Learned estimates of DFT results for real and hypothetical materials (not simulated directly):

- Ge/InGaAs (In fraction 0.25) heterojunction, coherently strained to (001)-oriented InAs: ML-HSE06 + spin-orbit coupling estimated second layer's gap 0.302 eV
- CdSe/AlAsSb (Sb fraction 0.875) heterojunction, coherently strained to (001)-oriented InAs: ML-HSE06 + spin-orbit coupling estimated second layer's gap 1.52 eV
- HgZnSe (Hg fraction 0.5)/InAlP (In fraction 0.6875) heterojunction, coherently strained to (001)-oriented InP: ML-HSE06 + spin-orbit coupling estimated second layer's gap 1.87 eV
- GaAsSb (Sb fraction 0.125)/GaAsSb (Sb fraction 0.5) heterojunction, coherently strained to (001)-oriented InP: ML-HSE06 + spin-orbit coupling estimated second layer's gap 0.73 eV
- HgCdTe (Hg fraction 0.5)/InAlAs (In fraction 0.1875) heterojunction, coherently strained to (001)-oriented InP: ML-HSE06 + spin-orbit coupling estimated second layer's gap 1.77 eV
- Hg0.625Mg0.375Te/ZnTe on CdTe(001): ML-HSE06 + spin-orbit coupling estimated second layer's gap 1.16 eV
- InP/GaP heterojunction, coherently strained to (110)-oriented AlP0.625Sb0.375: ML-HSE06 + spin-orbit coupling estimated second layer's gap 1.29 eV
- In0.125Ga0.875As0.75Sb0.25/Al0.6875Ga0.3125As0.5Sb0.5 heterojunction, coherently strained to (001)-oriented GaSb: ML-HSE06 + spin-orbit coupling estimated second layer's gap 1.19 eV
- In0.625Al0.375As0.875Sb0.125/In0.125Ga0.875As0.125Sb0.875 heterojunction, coherently strained to (001)-oriented InP: ML-HSE06 + spin-orbit coupling estimated second layer's gap 0.497 eV
- In0.5Al0.0625Ga0.4375As/InAlAs (In fraction 0.3125) heterojunction, coherently strained to (110)-oriented In0.125Ga0.875Sb: ML-HSE06 + spin-orbit coupling estimated second layer's gap 0.76 eV
- InAs/InGaSb (In fraction 0.1875) heterojunction, coherently strained to (001)-oriented InP: ML-HSE06 + spin-orbit coupling estimated second layer's gap 0.463 eV
- SiGe (Ge fraction 0.34375)/SiSn (Sn fraction 0.03125) heterojunction, coherently strained to (001)-oriented Zn0.5625Cd0.4375S: ML-HSE06 + spin-orbit coupling estimated second layer's gap 0.90 eV
- InGaAs (In fraction 0.3125)/In0.3125Al0.6875As0.3125P0.6875 heterojunction, coherently strained to (001)-oriented GaAs: ML-HSE06 + spin-orbit coupling estimated second layer's gap 2.04 eV
- In0.5Al0.1875Ga0.3125Sb/InSb on CdTe(001): ML-HSE06 + spin-orbit coupling estimated second layer's gap 0.099 eV
- In0.0625Al0.875Ga0.0625As/Cd0.4375Mg0.5625S0.8125Se0.1875 heterojunction, coherently strained to (110)-oriented GaAs: ML-HSE06 + spin-orbit coupling estimated second layer's gap 2.97 eV
- InAlP (In fraction 0.25)/InGaAs (In fraction 0.125) heterojunction, coherently strained to (110)-oriented GaAs: ML-HSE06 + spin-orbit coupling estimated second layer's gap 1.11 eV
- GaAsSb (Sb fraction 0.8125)/In0.3125Al0.25Ga0.4375As0.4375Sb0.5625 heterojunction, coherently strained to (110)-oriented GaSb: ML-HSE06 + spin-orbit coupling estimated second layer's gap 0.611 eV
- Zn0.1875Cd0.125Mg0.6875Se/In0.5625Al0.4375As0.5625Sb0.4375 heterojunction, coherently strained to (001)-oriented MgS0.5625Se0.4375: ML-HSE06 + spin-orbit coupling estimated second layer's gap 0.93 eV
- MgSeTe (Te fraction 0.9375)/MgSTe (Te fraction 0.9375) heterojunction, coherently strained to (001)-oriented CdTe: ML-HSE06 + spin-orbit coupling estimated second layer's gap 2.81 eV
- SiGe (Ge fraction 0.90625)/AlGaAs (Al fraction 0.375) heterojunction, coherently strained to (001)-oriented GaAs: ML-HSE06 + spin-orbit coupling estimated second layer's gap 1.79 eV
- In0.75Al0.25As0.875Sb0.125/CdSe heterojunction, coherently strained to (001)-oriented In0.375Ga0.625As: ML-HSE06 + spin-orbit coupling estimated second layer's gap 1.30 eV
- In0.3125Ga0.6875As0.5P0.5/InAlAs (In fraction 0.5) heterojunction, coherently strained to (001)-oriented GaAs: ML-HSE06 + spin-orbit coupling estimated second layer's gap 1.51 eV
- In0.25Ga0.75As0.4375P0.5625/HgCdSe (Hg fraction 0.3125) heterojunction, coherently strained to (001)-oriented InP: ML-HSE06 + spin-orbit coupling estimated second layer's gap 0.74 eV
- Hg0.0625Zn0.625Cd0.3125S/In0.1875Al0.8125As0.8125P0.1875 heterojunction, coherently strained to (001)-oriented GaAs0.75P0.25: ML-HSE06 + spin-orbit coupling estimated second layer's gap 1.81 eV
- InGaSb (In fraction 0.1875)/AlAsSb (Sb fraction 0.6875) heterojunction, coherently strained to (110)-oriented InAs: ML-HSE06 + spin-orbit coupling estimated second layer's gap 1.49 eV
- Al0.4375Ga0.5625As0.4375P0.5625/Al0.9375Ga0.0625P on GaAs(001): ML-HSE06 + spin-orbit coupling estimated second layer's gap 1.87 eV
- InGaP (In fraction 0.875)/In0.4375Al0.5625As0.8125P0.1875 heterojunction, coherently strained to (001)-oriented GaAs: ML-HSE06 + spin-orbit coupling estimated second layer's gap 1.77 eV
- GaAsP (P fraction 0.375)/InAlP (In fraction 0.5) heterojunction, coherently strained to (001)-oriented GaAs: ML-HSE06 + spin-orbit coupling estimated second layer's gap 2.21 eV
- CdSTe (Te fraction 0.9375)/CdTe heterojunction, coherently strained to (001)-oriented CdTe: ML-HSE06 + spin-orbit coupling estimated second layer's gap 1.26 eV
- In0.25Al0.5625Ga0.1875Sb/AlAs0.25Sb0.75 on InP0.5Sb0.5(110): ML-HSE06 + spin-orbit coupling estimated second layer's gap 1.30 eV
- AlGaAs (Al fraction 0.5625)/AlGaP (Al fraction 0.9375) heterojunction, coherently strained to (001)-oriented AlP: ML-HSE06 + spin-orbit coupling estimated second layer's gap 2.25 eV
- GaAsSb (Sb fraction 0.8125)/GaSb heterojunction, coherently strained to (001)-oriented InP: ML-HSE06 + spin-orbit coupling estimated second layer's gap 0.66 eV